Estimated by a model fitted to DFT

Nb3Ge(111) [Pm-3n] grown on NiSi2(111) [Fm-3m]; ML-r2SCAN+rVV10; W_sep: 3.6 J/m²
Pd20Te7(01-12) [R-3] grown on YGe3(010) [Cmcm]; ML-r2SCAN+rVV10; W_sep: 3.07 J/m²
NaCl(100) [Fm-3m] grown on InAs(100) [F-43m]; ML-r2SCAN+rVV10; W_sep: 0.25 J/m²
Cu(111) [Fm-3m] grown on YbIn(100) [Pm-3m]; ML-r2SCAN+rVV10; W_sep: 2.46 J/m²
P63/mmc Nb2GaC(0001) on Fm-3m YH2(111); ML-r2SCAN+rVV10; W_sep: 2.46 J/m²
Y4C5(010) [Pbam] grown on LaPd3(110) [Pm-3m]; ML-r2SCAN+rVV10; W_sep: 2.79 J/m²
Mo3B2(100) [P4/mbm] grown on CaSnF6(01-12) [R-3]; ML-r2SCAN+rVV10 (remark: this method failed a lab check: work of separation); W_sep: 1.76 J/m²
Cu3Al(001) [Pmmn] grown on TiAlN2(110) [P4/mmm] [rock salt (100)]; ML-r2SCAN+rVV10; W_sep: 1.66 J/m²
Pmmn RuB2(100) on P-3m1 PdTe2(0001); ML-r2SCAN+rVV10; W_sep: 1.55 J/m²
Co2FeAl(100) [Fm-3m] grown on AgLaOS(001) [P4/nmm]; ML-r2SCAN+rVV10 (remark: this method failed a lab check: work of separation); W_sep: 2.16 J/m²
P63/mmc NbSe2(0001) on R-3m Ti5Al2C3(0001); ML-r2SCAN+rVV10; W_sep: 3.2 J/m²
YSi2(10-11) [P6/mmm] grown on Zr2Ni(211) [I4/mcm]; ML-r2SCAN+rVV10; W_sep: 3.19 J/m²
CdZnTe2(100) [P-4m2] [zincblende (110)] grown on CaF2(110) [Fm-3m]; ML-r2SCAN+rVV10; W_sep: 0.26 J/m²
CrSb(10-10) [P63/mmc] grown on WO3(001) [P4/nmm]; ML-r2SCAN+rVV10 (remark: this method failed a lab check: work of separation); W_sep: 1.14 J/m²
Ce(111) on LiF(110) (rock salt structure); ML-r2SCAN+rVV10 (remark: this method failed a lab check: a work of adhesion's change between two substrates); W_sep: 0.77 J/m²
Pt3Sn(111) on a WO2(111) substrate; ML-r2SCAN+rVV10 (remark: this method has passed no lab check, and failed one on pairs that react); W_sep: 1.83 J/m²